Ba₂₄Ag₅Ir₃Pt (No. 47), diffusion of interstitial Ba, path: the easiest / ML-r²SCAN+rVV10 on a learned potential's paths / diffusion barrier 0.34 eV
Zr₃WC₄ (No. 221), (210) surface / ML-r2SCAN / workfunction 3.34 eV